Al2V6Ga3Si3 in I41md by ML-r²SCAN => volume 14 A^3/atom
Zn2Ti6InB in C2/m, monoclinic by ML-r²SCAN => volume 16 A^3/atom
RuPu3O7 in C222_1, orthorhombic by ML-r²SCAN => volume 13 A^3/atom
CaThC3O9 in R-3, rhombohedral by ML-r²SCAN => volume 14 A^3/atom